C<sub>20</sub>H<sub>11</sub>BrF<sub>2</sub>O<sub>3</sub> (P-1, No. 2) by ML-r²SCAN+rVV10 shifted to the HSE06 gap -> birefringence at 589 nm 0.59
Zr<sub>23</sub>B<sub>50</sub> (P-1, No. 2) by ML-r²SCAN -> V/N 10.10 A^3/atom
Ca<sub>7</sub>NiSn<sub>8</sub>O<sub>16</sub> (P2<sub>1</sub>/m, No. 11) by ML-r²SCAN -> refraction index 2.37
Ag<sub>3</sub>CoF<sub>6</sub> (P2<sub>1</sub>/c, No. 14) by ML-r²SCAN shifted to the HSE06 gap -> refractive index n (λ = 589 nm) 2.10
AgCd<sub>2</sub>InS<sub>4</sub> (I-42m, No. 121) by ML-r²SCAN -> theoretical density 4.77 g/cm³
KGdW2O8 (C2/c) by ML-r²SCAN shifted to the HSE06 gap -> Abbe's number 31.8
Ta<sub>2</sub>N (10-10)/Sb<sub>2</sub>TeSe<sub>2</sub> (0001) by ML-r²SCAN+rVV10 with HSE06 band edges (remark: this method failed a lab check) -> p-type Schottky barrier height 0.57 eV
Rb2PdBr2F4 (I4/mmm) by ML-r²SCAN+U+rVV10 -> m<sub>e</sub>* in the ab plane 1.64 m0